Estimates for ideal, clean interfaces

When a LaRu2(111)/rhombohedral InSe(0001) junction is calculated with surrogate r2SCAN+rVV10 (remark: this method failed a lab check: work of separation), the work of separation is 1.39 J/m².

When a Nb5Se4(110)/Fe(111) junction is calculated with surrogate r2SCAN+rVV10, the work of separation is 2.12 J/m².

When Fm-3m LaSb(100) on P63/mmc Na3Sb(0001) is calculated with surrogate r2SCAN+rVV10 (remark: this method failed a lab check: work of separation), the work of separation is 0.5 J/m².

We ran surrogate r2SCAN+rVV10 on a MgCl2(0001)/HgCdO2(010) junction and found that its work of separation is 0.28 J/m².

We ran surrogate r2SCAN+rVV10 on a Sr4As2O(101)/KLaS2(0001) junction and found that its work of separation is 0.67 J/m².

When a Tm(10-10)/monoclinic MoO2(10-1) junction is calculated with surrogate r2SCAN+rVV10, the work of separation is 4.04 J/m².

We ran surrogate r2SCAN+rVV10 on Im-3m Cs(111) on Pm-3m Ni3Ge(111) and found that its work of separation is 0.99 J/m².

When Cu3Au(111) on CoSi2(111) (fluorite structure) is calculated with surrogate r2SCAN+rVV10 (remark: this method has passed no lab check, and failed one on pairs that react), the work of separation is 2.84 J/m².

When a BaNbO3(110)/Sc2C(10-10) junction is calculated with surrogate r2SCAN+rVV10, the work of separation is 1.99 J/m².

We ran surrogate r2SCAN+rVV10 on an Y3Ge4(001)/Pd3Te2(110) junction and found that its work of separation is 2.15 J/m².

When a LaH2(111)/Ag(100) junction is calculated with surrogate r2SCAN+rVV10, the work of separation is 1.58 J/m².

We ran surrogate r2SCAN+rVV10 on a CeO2(110)/NdScO3(100) junction and found that its work of separation is 1.91 J/m².

We ran surrogate r2SCAN+rVV10 on a BaF2(111)/RbLaS2(0001) junction and found that its work of separation is 0.22 J/m².

We ran surrogate r2SCAN+rVV10 on a PdSb2(100)/LaZn5(0001) junction and found that its work of separation is 1.77 J/m².

When a Hf(10-11)/TiGe2(001) junction is calculated with surrogate r2SCAN+rVV10, the work of separation is 3.7 J/m².

When P-62m TaN(10-10) on Fd-3m YNi2(110) is calculated with surrogate r2SCAN+rVV10, the work of separation is 4.24 J/m².

When Pm-3m LuPd(100) on Cmcm Hf3AlN(001) is calculated with surrogate r2SCAN+rVV10, the work of separation is 3.24 J/m².

We ran surrogate r2SCAN+rVV10 on a VTc(100)/ZnCl2(100) junction (remark: this method failed a lab check: work of separation) and found that its work of separation is 1.89 J/m².

When Pmmn Cu3Al(100) on R-3c Ga2O3(0001) is calculated with surrogate r2SCAN+rVV10 (remark: this method failed a lab check: work of separation), the work of separation is 1.8 J/m².

We ran surrogate r2SCAN+rVV10 on a ZnCr2O4(100)/Ge(110) junction and found that its work of separation is 1.89 J/m².

We ran surrogate r2SCAN+rVV10 on a TiSb2(101)/LuMg(110) junction and found that its work of separation is 2.27 J/m².

We ran surrogate r2SCAN+rVV10 on a Ca(110)/hexagonal Co(10-11) junction and found that its work of separation is 2.65 J/m².

We ran surrogate r2SCAN+rVV10 on Li(110) bonded to HfSi2(101) (remark: this method has passed no lab check, and failed one on pairs that react) and found that its work of separation is 1.99 J/m².

We ran surrogate r2SCAN+rVV10 on a Hf3Te2(001)/K2Pt(110) junction (remark: this method failed a lab check: work of separation) and found that its work of separation is 0.54 J/m².